Machine-learning estimates, not calculations

ML-predicted r²SCAN+rVV10 gives the AuBr(001)/AgBr(100) interface an ideal work of separation (W_sep) of 0.36 J m-2. ML-predicted r²SCAN+rVV10 predicts that the ScB2(10-11)/NdCd(110) interface has an ideal work of separation (W_sep) of 2.24 J m-2. ML-predicted r²SCAN+rVV10 predicts that the Ta2Ni(211)/ScGe(001) interface has an ideal work of separation (W_sep) of 3.41 J m-2. ML-predicted r²SCAN+rVV10 predicts that Cu3Au(111) on NbN(110) (rock salt structure) (remark: this method has passed no lab check, and failed one on pairs that react) has a separation work of 2.85 J m-2. ML-predicted r²SCAN+rVV10 gives P42/n Zr3Si(110) on I41/a CaWO4(001) (remark: this method failed a lab check: work of separation) an ideal work of separation (W_sep) of 2.1 J m-2. ML-predicted r²SCAN+rVV10 predicts that Cmm2 V2MoO8(010) on R3c Ag3AsSe3(11-20) has an ideal work of separation (W_sep) of 0.59 J m-2. ML-predicted r²SCAN+rVV10 gives the NbB(111)/YSb(100) interface an ideal work of separation (W_sep) of 2.14 J m-2. ML-predicted r²SCAN+rVV10 gives the tetragonal MoO2(100)/ScSi(111) interface an ideal work of separation (W_sep) of 2.43 J m-2. ML-predicted r²SCAN+rVV10 predicts that the Ti2O(0001)/ZrAl3(101) interface has an ideal work of separation (W_sep) of 3.76 J m-2. ML-predicted r²SCAN+rVV10 gives the Mo2C(111)/NbSb2(001) interface an ideal work of separation (W_sep) of 3.67 J m-2. ML-predicted r²SCAN+rVV10 gives the MoSe2(0001)/TiS2(0001) interface an ideal work of separation (W_sep) of 0.38 J m-2. ML-predicted r²SCAN+rVV10 gives the PtGe2(110)/TiGe2(111) interface an ideal work of separation (W_sep) of 1.65 J m-2. ML-predicted r²SCAN+rVV10 predicts that Fd-3m LaRu2(111) on R-3m B13C2(01-15) has an ideal work of separation (W_sep) of 3.21 J m-2. ML-predicted r²SCAN+rVV10 gives the SrRuO3(010)/AgLaOS(001) interface (remark: this method failed a lab check: work of separation) an ideal work of separation (W_sep) of 1.89 J m-2. ML-predicted r²SCAN+rVV10 gives P63/mcm Hf5Ge3(0001) on R-3m Ba2PCl(01-12) (remark: this method failed a lab check: work of separation) an ideal work of separation (W_sep) of 1.21 J m-2. ML-predicted r²SCAN+rVV10 gives the Y5Ge3(10-10)/Hf3AlN(010) interface an ideal work of separation (W_sep) of 3.27 J m-2.